Estimated by a model fitted to DFT

bixbyite In2O3 (Ia-3), Ca on In's site next to S on O's site by ML-estimated HSE => binding energy of the complex for Ca_In′ + S_O^{×} -> (Ca_In–S_O)′ (positive = bound) 0.06 eV
C (Fd-3m), interstitial C next to interstitial Ni by ML-HSE => binding energy of the complex for Fermi energy at mid-gap (positive = bound) 3.05 eV
cubic CdTe, La_Cd–H_i complex by surrogate HSE => binding energy of the complex for La_Cd^{•} + H_i^{•} -> (La_Cd–H_i)^{••} (positive = bound) -0.15 eV
α-quartz SiO2 (#154), V_O–Cu_i complex by ML-HSE => binding energy of the complex for neutral defects (positive = bound) 1.78 eV
diamond cubic Si (#227), Pd_Si–C_i complex by surrogate HSE (remark: shallow levels aren't counted) => charge-state transition level (−/0) referenced to the VBM 0.75 eV
sinoite (Si2N2O), Ca_Si–Cl_i complex by ML-predicted HSE (remark: shallow levels aren't counted) => charge-state transition level (+/2+) under the CBM 6.58 eV
baddeleyite-type HfO2, Si_Hf–Be_i complex by ML-HSE => binding energy of the complex for neutral defects (positive = bound) 2.04 eV
A-type La2O3, F_O–Sb_La complex by ML-HSE (remark: shallow levels aren't counted) => charge-state transition level (3−/−) referenced to the VBM 4.85 eV